Estimates, from a fitted model

For each compound: ML-estimated Debye temperature Θ_D [K]; ML-estimated energy of formation [eV/at.]; ML-estimated average atomic volume [Å³ per atom]
DyB2Rh3 (P6/mmm) = 486, -0.73, 12.95
Nb2In0.25Sn0.75C = 370, -0.49, 15.60
Be13Ba = 833, 0.00, 10.98
Zn3As2Se6 = 205, -0.48, 24.4
Cu5Si2O6 = 368, -1.61, 11.45
Sr2LiScNd4O10 (P21/c) = 412, -3.49, 14.31
TaGeS2 = 274, -0.94, 18.74
Ce6Co2Ru11B3 = 261, -0.47, 15.69
CeRuFeAl9.5Tl0.5 = 401, -0.39, 16.89
TaAlSi (Pnma) = 444, -0.48, 15.19
SmPt3P = 217, -1.05, 17.38
La7P3 = 229, -1.05, 29.1
GdGeAs4 = 266, -0.58, 22.3
SrIrAl = 228, -0.61, 21.9
Mn0.08Ta0.92 = 266, -0.01, 17.68
SrAg2SnSe4 = 164, -0.78, 26.5
Ag3O6TaZn2 (C2/m) = 285, -1.54, 13.23
Eu0.7K0.3Mn2As2 = 238, -0.74, 22.8
AuSbS = 167, -0.14, 23.6
Fe2.47V0.53Ge = 430, -0.20, 12.01
TiV2 = 293, -0.04, 15.28
Cs9B3Sb2S14 = 140, -1.08, 32.2
SmCd2P2 = 281, -0.78, 23.1
Tl2Au3 = 127, -0.05, 21.4
Cr1.98Fe0.02GeN = 487, -0.40, 11.40
RbFeB4O6F3 = 440, -2.66, 11.98
LaRh3B0.4Si1.6 = 417, -0.97, 15.91
LaSr0.3Ba0.7NiO4 = 362, -2.69, 13.74
EuCo4As12 = 364, -0.39, 17.32
B2Mo2RuC = 572, -0.32, 10.26
Ba3NaMn6CdSb7 = 207, -0.59, 28.6
La2Si5Ir3 = 334, -0.96, 17.51